# Properties predicted by machine learning for known or invented materials (not simulated directly)

According to ML-r2SCAN+rVV10, Pt(001) on Ta-ended Ta2N(10−11) (ε-Fe2N structure) (remark: this method failed a lab check) has a separation work of 5.95 J m-2.
At the ML-r2SCAN+rVV10 level, CoAl(110) on top of B₂O₃(01−11) (trigonal boria type) (remark: this method failed a lab check) shows a separation work of 0.34 J m-2.
At the ML-r2SCAN+rVV10 level, Ni(111) on top of MoB(112) (α-MoB type) (remark: this method failed a lab check) shows a separation work of 4.51 J m-2.
At the ML-r2SCAN+rVV10 level, Sc(0001) on top of Y₂SiO₅(001) (X2 oxyorthosilicate type) (remark: this method failed a lab check) shows a separation work of 1.72 J m-2.
According to ML-r2SCAN+rVV10, Ir(001) on MgSiN2(010) (β-NaFeO2 structure) (remark: this method failed a lab check) has a separation work of 2.71 J m-2.
At the ML-r2SCAN+rVV10 level, CoAl(110) on top of Ta₂C(0001) (anti-CdI2 type) (remark: this method failed a lab check) shows a separation work of 5.01 J m-2.
According to ML-r2SCAN+rVV10, Cr(110) on top of LiCl(001) (rock salt type) (remark: this method failed a lab check) has a separation work of 0.47 J m-2.
According to ML-r2SCAN+rVV10, Tl(0001) on Ti-ended Ti2SnC(0001) (211 MAX structure) (remark: this method failed a lab check) has a separation work of 2.46 J m-2.
At the ML-r2SCAN+rVV10 level, Al(111) on Si-ended CoSi(111) (FeSi structure) (remark: this method failed a lab check) shows a separation work of 2.78 J m-2.
At the ML-r2SCAN+rVV10 level, Cu₃Au(111) on top of Sc₂O₃(110) (bixbyite type) (remark: this method failed a lab check) shows a separation work of 1.02 J m-2.
According to ML-r2SCAN+rVV10, Ni(111) on top of TiSi₂(010) (C54 structure) (remark: this method failed a lab check) has a separation work of 4.13 J m-2.
At the ML-r2SCAN+rVV10 level, Pb(111) on YB-ended YB2(11−21) (aluminium diboride structure) (remark: this method failed a lab check) shows a separation work of 1.52 J m-2.
At the ML-r2SCAN+rVV10 level, Pb(111) on top of PtCoO₂(11−20) (delafossite type) (remark: this method failed a lab check) shows a separation work of 1.53 J m-2.
According to ML-r2SCAN+rVV10, Mg(0001) on top of Ga-terminated Ti₂GaC(0001) (211 MAX type) (remark: this method failed a lab check) has a separation work of 1.87 J m-2.
According to ML-r2SCAN+rVV10, Ir(001) on top of Hf-terminated HfB₂(0001) (aluminium diboride type) (remark: this method failed a lab check) has a separation work of 6.57 J m-2.
At the ML-r2SCAN+rVV10 level, Ir(111) on top of Si-terminated W₅Si₃(110) (W5Si3 type) (remark: this method failed a lab check) shows a separation work of 4.34 J m-2.